{"compound": "trigonal CePdF6", "space_group": "P-31c", "method": "ML-DFT-r2SCAN", "hole mass (in the ab plane) [m_e]": 13.6}